ML-r2SCAN+rVV10 predicts that triclinic P$_{2}$N$_{7}$H$_{12}$Cl (space group P-1) has an elastic tensor component C$_{66}$ of 11.7 GPa. ML-r²SCAN gives orthorhombic RhZnSi (space group Pmn2$_{1}$) an elastic tensor component C$_{66}$ of 82.3 GPa. ML-r²SCAN gives tetragonal AlZr$_{6}$Zn (space group P4/mmm) an elastic tensor component C$_{66}$ of 64.5 GPa. ML-r²SCAN gives tetragonal Zr$_{3}$Ba (space group P4/mmm) an elastic tensor component C$_{66}$ of 20.6 GPa. ML-r²SCAN gives orthorhombic SrCaCuGaSi$_{2}$ (space group Fmmm) an elastic tensor component C$_{66}$ of 38.3 GPa. ML-r²SCAN predicts that Lu3SnO3 (space group C2/m) has an elastic tensor component C$_{66}$ of 54.6 GPa. ML-r²SCAN predicts that monoclinic Sr$_{3}$Ni$_{2}$As$_{4}$ (space group C2/m) has an elastic tensor component C$_{66}$ of 35.2 GPa. ML-r²SCAN gives monoclinic Sr$_{2}$IrSn$_{2}$O$_{8}$ (space group C2/m) an elastic tensor component C$_{66}$ of 29.8 GPa. ML-r²SCAN predicts that orthorhombic HoCoB$_{2}$ (space group Pnma) has an elastic tensor component C$_{66}$ of 131.2 GPa. ML-r²SCAN predicts that orthorhombic BaLa$_{8}$Ge$_{8}$Pd$_{4}$Ru (space group Pnma) has an elastic tensor component C$_{66}$ of 35.5 GPa. ML-r2SCAN+rVV10 gives monoclinic C$_{6}$H$_{6}$N$_{2}$O$_{4}$Se (space group P2$_{1}$) an elastic tensor component C$_{66}$ of 7.3 GPa. ML-r2SCAN+U predicts that monoclinic CaLu$_{5}$O$_{7}$ (space group P2$_{1}$/c) has an elastic tensor component C$_{66}$ of 76.0 GPa. ML-r²SCAN gives orthorhombic TmFeSi$_{2}$ (space group Cmcm) an elastic tensor component C$_{66}$ of 74.3 GPa. ML-r²SCAN gives triclinic LiCuS$_{4}$ (space group P1) an elastic tensor component C$_{66}$ of 20.5 GPa. ML-r2SCAN+U+rVV10 predicts that orthorhombic Cs$_{2}$MnBr$_{4}$ (space group Pnma) has an elastic tensor component C$_{66}$ of 6.1 GPa. ML-r²SCAN predicts that La3Ru2Sc (space group P4/mmm) has an elastic tensor component C$_{66}$ of 16.3 GPa.